Surrogate-model predictions

surrogate HSE06 run on zinc-blende SiGe (F-43m), As on Si's site next to interstitial Fe, an ordered alloy finished: binding energy (positive if they attract) (As_Si(+1) + Fe_i(0) + e⁻ → As_Si–Fe_i(0)) = 0.07 eV
surrogate HSE06 run on 3C-SiC (F-43m), Al on C's site next to Cr on C's site finished: complex binding energy for total charge -1 = 0.28 eV
estimated HSE06 run on SiO2, As_O bound to a nearest-neighbour O vacancy in the -1 charge state, α-quartz finished: kinetic barrier to long-range diffusion = 4.92 eV
ML-estimated HSE06 run on monoclinic Ga2O3, nearest-neighbour pair of interstitial H and one Ni atom in place of a host Ga atom (remark: shallow levels aren't counted) finished: ε(+1/0) above the valence band maximum = 0.9 eV